Machine-learning estimates (not simulated directly).

the (100) K2PbSiS4 surface (space group P21/c, #14) (from the bulk band edges) was studied in ML-r2SCAN+rVV10, where its ionization potential equals 5.11 eV.
the (100) BaSr(CO3)2 surface (space group P21/m, #11) (from the bulk band edges) was studied in ML-HSE06 hybrid DFT, where its ionization potential equals 6.81 eV.
Within ML-HSE06 hybrid DFT, the (11-2) LiTa2AgH6Cl6 surface (space group P-1, #2) (from the bulk band edges) is found to have an ionization potential of 7.28 eV.
The (110) surface plane of ZnTa2O6 (zinc tantalum oxide) (space group Pbcn, #60) (from the bulk band edges) was studied in ML-HSE06 hybrid DFT, where its ionization potential equals 8.78 eV.